Estimates, from a fitted model

Mg0.16In1.84Bi0.72Si5B2 has an ML-estimated φ of 4.09 eV.